Estimated by a model fitted to DFT

ML-r2SCAN+rVV10 run on Pnma YScO3(100) on P-4m2 InGaSb2(100) [zincblende (110)] finished: ideal work of separation (W_sep) = 0.64 J/m2
ML-r2SCAN+rVV10 run on monoclinic YNbO4(010)/tetragonal Ba2ZrO4(110) finished: ideal work of separation (W_sep) = 1.35 J/m2
ML-r2SCAN+rVV10 run on Pm-3m YbPd(111) on P4/nmm LaCuOS(102) (remark: this method failed a lab check: work of separation) finished: ideal work of separation (W_sep) = 1.41 J/m2
ML-r2SCAN+rVV10 run on P63/mmc Ru(10-10) on P63/mmc Pt2Si3(0001) finished: ideal work of separation (W_sep) = 4.15 J/m2
ML-r2SCAN+rVV10 run on F-43m SiC(110) on Ama2 Sr2GeSe4(010) finished: ideal work of separation (W_sep) = 1.08 J/m2
ML-r2SCAN+rVV10 run on hexagonal WB2(0001)/cubic ScSe(100) finished: ideal work of separation (W_sep) = 2.47 J/m2
ML-r2SCAN+rVV10 run on B2 TiRe(100)/rhombohedral KPrTe2(10-14) (remark: this method failed a lab check: work of separation) finished: ideal work of separation (W_sep) = 1.79 J/m2
ML-r2SCAN+rVV10 run on hexagonal MoC(10-10)/cubic PtP2(100) (remark: this method failed a lab check: work of separation) finished: ideal work of separation (W_sep) = 3.41 J/m2